At the ML-r²SCAN level, Ca3Zn4Si2 in C2/m shows a Poisson's ratio of 0.211.
According to ML-r²SCAN shifted to the HSE06 gap, CaPtSeO6 in No. 149 has a n(E ⊥ c) at 589 nm of 2.24.